Estimates for ideal, clean interfaces

Compound & Functional & Work of interfacial separation [J/m2] \\
\hline
film of tetragonal K$_{2}$MgH$_{4}$(001) on half-Heusler VFeSb(100) & ML-r2SCAN+rVV10 & 1.12 \\
film of α2-Ti$_{3}$Al(0001) on trigonal Ti$_{2}$O(0001) & ML-r2SCAN+rVV10 & 4.62 \\